# ML estimates

When Pnma GeSe(100)/Pnma YScO$_3$(110) is calculated with ML-r2SCAN+rVV10 with HSE06 band edges, the band offset VBM(GeSe) − VBM(YScO$_3$) is 2.7 eV.
We ran ML-r2SCAN+rVV10 with HSE06 band edges on Fm-3m MgO(100) on Pbam Bi2Sc4O9(100) and found that its band offset VBM(MgO) − VBM(Bi$_2$Sc$_4$O$_9$) is -1.0 eV.
We ran ML-r2SCAN+rVV10 with HSE06 band edges on F$\bar{4}$3m GaN(110)/R$\bar{3}$m RbLaO$_2$(10$\bar{1}$4) and found that its band offset VBM(GaN) − VBM(RbLaO$_2$) is 0.9 eV.
We ran ML-r2SCAN+rVV10 with HSE06 band edges on R$\bar{3}$m SrCN$_2$(11$\bar{2}$0)/R$\bar{3}$ ZnPdF$_6$(01$\bar{1}$2) and found that its band offset VBM(SrCN$_2$) − VBM(ZnPdF$_6$) is 3.0 eV.
We ran ML-r2SCAN+rVV10 with HSE06 band edges on F$\bar{4}$3m AlSb(110)/R$\bar{3}$m NaInSe$_2$(10$\bar{1}$1) and found that its band offset VBM(AlSb) − VBM(NaInSe$_2$) is 1.4 eV.
When Fm$\bar{3}$m NaF(100)/Pm$\bar{3}$m SrTiO$_3$(100) is calculated with ML-r2SCAN+rVV10 with HSE06 band edges, the band offset VBM(NaF) − VBM(SrTiO$_3$) is -2.7 eV.
We ran ML-r2SCAN+rVV10 with HSE06 band edges on P4$_2$/mnm GeO$_2$(100)/C2/c CaGa$_4$O$_7$(110), fit 2 and found that its band offset VBM(GeO$_2$) − VBM(CaGa$_4$O$_7$) is -0.8 eV.
When P6$_3$mc CdS(11$\bar{2}$0)/Fm$\bar{3}$m Li$_2$Se(110) is calculated with ML-r2SCAN+rVV10 with HSE06 band edges, the band offset VBM(CdS) − VBM(Li$_2$Se) is -0.3 eV.
We ran ML-r2SCAN+rVV10 with HSE06 band edges on R-3m RbYS2(0001) on I4mm Pb2ZrTiO6(110) [perovskite (100)] and found that its band offset VBM(RbYS$_2$) − VBM(Pb$_2$ZrTiO$_6$) is 1.8 eV.
We ran ML-r2SCAN+rVV10 with HSE06 band edges on Fdd2 PtF$_4$(010)/Pm$\bar{3}$m BaSnO$_3$(100) and found that its band offset VBM(PtF$_4$) − VBM(BaSnO$_3$) is -1.1 eV.
When R-3c AlF3(01-12) on Fm-3m PbS(110) is calculated with ML-r2SCAN+rVV10 with HSE06 band edges, the band offset VBM(AlF$_3$) − VBM(PbS) is -7.2 eV.
When P212121 BaSiO3(001) on P63/mmc LaSeF(0001) is calculated with ML-r2SCAN+rVV10 with HSE06 band edges, the band offset VBM(BaSiO$_3$) − VBM(LaSeF) is -2.3 eV.
We ran ML-r2SCAN+rVV10 with HSE06 band edges on Pna2$_1$ ZnGeN$_2$(010)/I$\bar{4}$2d CuInS$_2$(110) and found that its band offset VBM(ZnGeN$_2$) − VBM(CuInS$_2$) is -1.1 eV.
We ran ML-r2SCAN+rVV10 with HSE06 band edges on F-43m GaAs(111)B on Cmcm BaPdS2(010), fit 2 and found that its band offset VBM(GaAs) − VBM(BaPdS$_2$) is 1.1 eV.
When Pm$\bar{3}$m ScF$_3$(110)/C2/c Y$_2$SiO$_5$(20$\bar{1}$) is calculated with ML-r2SCAN+rVV10 with HSE06 band edges, the band offset VBM(ScF$_3$) − VBM(Y$_2$SiO$_5$) is -3.1 eV.
When I$\bar{4}$2d AgGaTe$_2$(101)/Fddd Sc$_2$Se$_3$(001) is calculated with ML-r2SCAN+rVV10 with HSE06 band edges, the band offset VBM(AgGaTe$_2$) − VBM(Sc$_2$Se$_3$) is 0.4 eV.
When I4/mmm Ba$_4$As$_2$O(101)/R3m GeTe(11$\bar{2}$0) is calculated with ML-r2SCAN+rVV10 with HSE06 band edges, the band offset VBM(Ba$_4$As$_2$O) − VBM(GeTe) is -0.1 eV.
We ran ML-r2SCAN+rVV10 with HSE06 band edges on P42/nmc HfO2(100) on Pmn21 Cu2CdGeS4(110) and found that its band offset VBM(HfO$_2$) − VBM(Cu$_2$CdGeS$_4$) is -2.5 eV.
When Fm$\bar{3}$m Cs$_2$GeF$_6$(110)/I4/mmm Ba$_3$Ti$_2$O$_7$(001) is calculated with ML-r2SCAN+rVV10 with HSE06 band edges, the band offset VBM(Cs$_2$GeF$_6$) − VBM(Ba$_3$Ti$_2$O$_7$) is -5.5 eV.
We ran ML-r2SCAN+rVV10 with HSE06 band edges on P4$_2$/nmc ZrO$_2$(100)/P$\bar{4}$m2 HgCdTe$_2$(100) [zincblende (110)] and found that its band offset VBM(ZrO$_2$) − VBM(HgCdTe$_2$) is -3.0 eV.
We ran ML-r2SCAN+rVV10 with HSE06 band edges on P63/mmc ScAl3C3(10-10) on F-43m InP(100) and found that its band offset VBM(ScAl$_3$C$_3$) − VBM(InP) is 0.6 eV.
When R$\bar{3}$m RbSmO$_2$(10$\bar{1}$4)/P$\bar{3}$m1 Ge$_2$As$_2$Te$_5$(0001) is calculated with ML-r2SCAN+rVV10 with HSE06 band edges (remark: 4f levels left out), the band offset VBM(RbSmO$_2$) − VBM(Ge$_2$As$_2$Te$_5$) is -0.8 eV.
We ran ML-r2SCAN+rVV10 with HSE06 band edges on Cmce BaB$_2$Se$_6$(001)/Fm$\bar{3}$m SrSe(100) and found that its band offset VBM(BaB$_2$Se$_6$) − VBM(SrSe) is -0.9 eV.
We ran ML-r2SCAN+rVV10 with HSE06 band edges on I4/mmm Sr3Ti2O7(001) on R-3m YOF(0001) and found that its band offset VBM(Sr$_3$Ti$_2$O$_7$) − VBM(YOF) is 2.4 eV.
We ran ML-r2SCAN+rVV10 with HSE06 band edges on R-3 CaPtF6(01-12) on Fd-3m C(100) and found that its band offset VBM(CaPtF$_6$) − VBM(C) is -2.0 eV.
We ran ML-r2SCAN+rVV10 with HSE06 band edges on F$\bar{4}$3m BP(110)/F$\bar{4}$3m GaN(100), fit 2 and found that its band offset VBM(BP) − VBM(GaN) is 1.6 eV.
We ran ML-r2SCAN+rVV10 with HSE06 band edges on Pnma NdRhO$_3$(100)/Fm$\bar{3}$m PrN(100) (remark: 4f levels left out) and found that its band offset VBM(NdRhO$_3$) − VBM(PrN) is -1.0 eV.
We ran ML-r2SCAN+rVV10 with HSE06 band edges on Fd$\bar{3}$m La$_2$Zr$_2$O$_7$(110)/Fm$\bar{3}$m Cs$_2$ZrCl$_6$(110) and found that its band offset VBM(La$_2$Zr$_2$O$_7$) − VBM(Cs$_2$ZrCl$_6$) is 1.5 eV.
When R3m GeTe(11$\bar{2}$0)/P4/nmm LaCuOS(001) is calculated with ML-r2SCAN+rVV10 with HSE06 band edges, the band offset VBM(GeTe) − VBM(LaCuOS) is 0.3 eV.
When Fm$\bar{3}$m Mg$_2$Ge(111)/R$\bar{3}$c Al$_2$O$_3$(01$\bar{1}$2), fit 2 is calculated with ML-r2SCAN+rVV10 with HSE06 band edges, the band offset VBM(Mg$_2$Ge) − VBM(Al$_2$O$_3$) is 5.0 eV.
When R3c BiAlO3(11-20) on Amm2 BaTiO3(010) is calculated with ML-r2SCAN+rVV10 with HSE06 band edges, the band offset VBM(BiAlO$_3$) − VBM(BaTiO$_3$) is 0.2 eV.
When R$\bar{3}$ ZnSnF$_6$(01$\bar{1}$2)/P$\bar{3}$m1 Ag$_2$BaS$_2$(10$\bar{1}$1) is calculated with ML-r2SCAN+rVV10 with HSE06 band edges, the band offset VBM(ZnSnF$_6$) − VBM(Ag$_2$BaS$_2$) is -5.6 eV.